Neural-network predictions (not first-principles results).

When intermetallic Ni5PtGa6 (Cmmm) is calculated with ML-DFT-r2SCAN, the spectral reflectance R(λ) at 650 nm is 42 %.
We ran ML-r2SCAN+rVV10 on intermetallic Ba6La3Pt4Rh (Amm2) and found that its spectral reflectance R(λ) at 650 nm is 48 %.
When ordered Mg4.5Zn6.5Ag9Au3 (C2/m) is calculated with ML-DFT-r2SCAN, the spectral reflectance R(λ) at 650 nm is 79 %.
When intermetallic Y2In2Au3 (C2/m) is calculated with ML-DFT-r2SCAN, the spectral reflectance R(λ) at 650 nm is 59 %.
We ran ML-DFT-r2SCAN on intermetallic MgNiNbCd (F-43m) and found that its spectral reflectance R(λ) at 650 nm is 53 %.
When Ag3Bi3GeSe8 (R-3m) is calculated with ML-r2SCAN+rVV10, the spectral reflectance R(λ) at 650 nm is 47 %.
When ordered NiMg0.5Zn0.5Pd2 (R-3m) is calculated with ML-DFT-r2SCAN, the spectral reflectance R(λ) at 650 nm is 63 %.
When ScMgSn2 (P4/mmm) is calculated with ML-DFT-r2SCAN, the spectral reflectance R(λ) at 650 nm is 65 %.
We ran ML-r2SCAN+rVV10 on GaSbTe6 (P2_1/m) and found that its spectral reflectance R(λ) at 650 nm is 65 %.
We ran ML-DFT-r2SCAN on In2PdGa3 (P63/mmc) and found that its spectral reflectance R(λ) at 650 nm is 83 %.
When intermetallic RhGa4Al (I4/mcm) is calculated with ML-DFT-r2SCAN, the spectral reflectance R(λ) at 650 nm is 55 %.
We ran ML-DFT-r2SCAN on intermetallic Ti8Nb3Al5 (Pm-3m) and found that its spectral reflectance R(λ) at 650 nm is 57 %.
We ran ML-DFT-r2SCAN on intermetallic NbMoRu (P4/nmm) and found that its spectral reflectance R(λ) at 650 nm is 64 %.
When intermetallic SnTi2Pd9 (P4/mmm) is calculated with ML-DFT-r2SCAN, the spectral reflectance R(λ) at 650 nm is 65 %.
When Ba5Zr4Pt (F-43m) is calculated with ML-DFT-r2SCAN, the spectral reflectance R(λ) at 650 nm is 54 %.
When intermetallic Li3Cu4Zn4 (Immm) is calculated with ML-DFT-r2SCAN, the spectral reflectance R(λ) at 650 nm is 90 %.
We ran ML-DFT-r2SCAN on Ba2LaYSn (C2/m) and found that its spectral reflectance R(λ) at 650 nm is 50 %.
We ran ML-DFT-r2SCAN on the gallium fluoride Ga8F (I4/mmm) and found that its spectral reflectance R(λ) at 650 nm is 85 %.
We ran ML-DFT-r2SCAN on intermetallic Y3Mg3Pd2Rh (P-62m) and found that its spectral reflectance R(λ) at 650 nm is 62 %.
We ran ML-r2SCAN+rVV10 on La4MnGeBiSe6 (P-62m) and found that its spectral reflectance R(λ) at 650 nm is 29 %.
When intermetallic Sr2PdRh3Sn4 (P-4m2) is calculated with ML-DFT-r2SCAN, the spectral reflectance R(λ) at 650 nm is 62 %.
When PuGa2 (Fd-3m) is calculated with ML-DFT-r2SCAN, the spectral reflectance R(λ) at 650 nm is 58 %.
We ran ML-DFT-r2SCAN on intermetallic NbMn2Zr5 (I4/mmm) and found that its spectral reflectance R(λ) at 650 nm is 59 %.
We ran ML-DFT-r2SCAN on Mg3Ti9O20 (Cm) and found that its spectral reflectance R(λ) at 650 nm is 11 %.
When the scandium niobium silicide Sc2NbSi2 (P4/mbm) is calculated with ML-DFT-r2SCAN, the spectral reflectance R(λ) at 650 nm is 48 %.
When intermetallic ScPdPtNb (F-43m) is calculated with ML-DFT-r2SCAN, the spectral reflectance R(λ) at 650 nm is 63 %.
We ran ML-DFT-r2SCAN on Mg4Ta2Ge2Pd3Pt3 (I-4m2) and found that its spectral reflectance R(λ) at 650 nm is 52 %.
We ran ML-r2SCAN+rVV10 on Ti2SeTe3 (Pm) and found that its spectral reflectance R(λ) at 650 nm is 38 %.
When intermetallic La2Ag2Sn3 (Cmcm) is calculated with ML-DFT-r2SCAN, the spectral reflectance R(λ) at 650 nm is 52 %.
We ran ML-DFT-r2SCAN on the calcium yttrium osmium silicide CaYOs2Si2 (P4mm) and found that its spectral reflectance R(λ) at 650 nm is 46 %.
When intermetallic Sc5CuAg3Sn (P-31m) is calculated with ML-DFT-r2SCAN, the spectral reflectance R(λ) at 650 nm is 45 %.
When intermetallic ScRh4AgGa2 (P4/mmm) is calculated with ML-DFT-r2SCAN, the spectral reflectance R(λ) at 650 nm is 52 %.